At the ML-HSE06 + spin-orbit coupling level, the Si0.21875Ge0.78125/Si0.875Ge0.125 heterojunction, (110) orientation, at the in-plane lattice constant of GaAs (remark: this method failed a lab check) shows an electron barrier from the first layer into the second of -0.4 eV.
According to ML-r²SCAN+rVV10, amorphous Si-La-O-N (cation ratio Si:La = 87:13, N/(N+O) = 0.87) (remark: a learned potential made the glass) has a formation energy of -1.4 eV/atom.
According to ML-r²SCAN+rVV10, Rh(111) on IrSi(010) (MnP structure) (remark: this method failed a lab check) has a work of separation of 4.5 J/m².
According to ML-r²SCAN+rVV10, Ta2B (001) on NaN3 (01-12) (remark: this method failed a lab check) has a work of separation of 2.2 J/m².
At the ML-r²SCAN+rVV10 with HSE06 band edges level, single-layer MoTe2 in contact with PtTe2 (remark: this method failed a lab check) shows an electron barrier of 0.6 eV.
At the ML-r2SCAN meta-GGA level, amorphous Sn0.53In0.32Al0.15Ox (remark: a learned potential made the glass) shows a static dielectric constant of 14.
According to ML-r²SCAN+rVV10, amorphous Si-Al-B-O-N (cation ratio Si:Al:B = 58:33:9, N/(N+O) = 0.82) (remark: a learned potential made the glass) has a density of 3.0 g/cm³.
At the ML-DFT (PBEsol) level, La2CoSi3 [P6/mmm] shows a resistivity at 300 K of 63 μΩ cm.
According to ML-r²SCAN+rVV10, Ag6NbVS8 [P-4m2] (remark: without LO-TO splitting) has a top optical phonon of 421 cm⁻¹.
According to ML-r²SCAN with HSE06 band edges, the point defect V_Cu in MgCu3O4 [Pmn2_1] (under the most favorable growth conditions for the defect) (remark: further charges may be stable) has a formation energy with Fermi level in mid gap of 1.6 eV.
According to ML-r²SCAN+rVV10, Mg5Al2HgSe7S2 [P-1] has a mean electron mass of 0.3 electron masses.
At the ML-r²SCAN+rVV10 level, TaOBr2 [Pmmn] (temperature: 300) shows a mean lattice thermal conductivity with one isotope of each element at 300 K by the Boltzmann equation in r2SCAN of 9 W/(m K).
According to ML-r²SCAN with HSE06's shift, amorphous Bi-Al-Si-O-N (cation ratio Bi:Al:Si = 47:41:12, N/(N+O) = 0.21) (remark: a learned potential made the glass; this method failed a lab check) has a predicted Tauc gap of 3.2 eV.
According to ML-HSE06 hybrid DFT, ordered NaGa0.5Al0.5O2 [P2/m] has an electronic permittivity of 3.0.
According to ML-r2SCAN meta-GGA, the (Sc_Ti + Ti_Sc) defect complex in ScTi4Se8 [R-3m] (charge: 0) has an energy to exchange two nearby atoms of 0.0 eV.
According to ML-r²SCAN+rVV10 with HSE06 band edges, a Ba2ZnSb2 (011)/Bi2Te2Se (0001) heterostructure has a valence offset (film less substrate) of 1.0 eV.
According to ML-r2SCAN meta-GGA, RbBiClF3 [P2] (remark: without LO-TO splitting) has a top optical phonon of 446 cm⁻¹.
According to ML-r²SCAN+rVV10 with HSE06 band edges, the point defect V_F in SbNF2 [Cmc2_1] (under the most favorable growth conditions for the defect) (remark: further charges may be stable) has a formation energy with Fermi level in mid gap of 0.8 eV.
According to ML-r2SCAN meta-GGA, ScIn3P3N9 [Fd-3m] has an energy of formation of -0.5 eV per atom.
According to ML-r²SCAN+rVV10 on a learned potential's paths, migration of the S vacancy in diphosphorus trisulfide [C2/m] (ion charge: -2, path: the easiest) has a migration barrier of 0.8 eV.
At the ML-RPBE level, the (11-21) URhCu surface [P-62m] shows an adsorption energy of S by RPBE of -2.4 eV.
According to ML-r²SCAN+U, Ce8Gd2O19 [P-4m2] has a predicted band gap of 2.1 eV.
According to ML-r2SCAN meta-GGA, Mn3Fe3Ga2 [Pmmm] has an energy of formation of -0.1 eV per atom.
According to ML-HSE06 hybrid DFT, the point defect Cl_O in SrVO2(SeO3)F [Pbca] (remark: further charges may be stable) has a transition level above valence band (+1/0) of 2.9 eV.
According to ML-HSE06 hybrid DFT, GeAsSe [Pnna] has an energy of formation of -0.2 eV per atom.
According to ML-r²SCAN+rVV10 with HSE06 band edges, a BaCl2 (001)/SrN2O6 (111) heterostructure has a valence offset (film less substrate) of 2.0 eV.
At the ML-r²SCAN+U and HSE06 level, CuTi2F9 [C2] shows a static permittivity of 11.
According to ML-r²SCAN+U, the (0001) surface of RhCrCl6 [R-3] (from the bulk band edges) has an ionization potential of 7.6 eV.
At the ML-r²SCAN+rVV10 level, single-layer GaSe in contact with Ni (111) shows a unrelaxed work of separation of 0.9 J/m².
According to ML-r2SCAN meta-GGA, Na3Nb4BiO13 [Pbcm] has a mean electron mass of 0.8 electron masses.
According to ML-r²SCAN+rVV10, C23H18B2N12 [P1] has an energy of formation of 0.0 eV per atom.
At the ML-r²SCAN+rVV10 level, P4/mmm TiAl(101) on Pm-3m SrTiO3(110) (remark: this method failed a lab check) shows a work of separation of 2.0 J/m².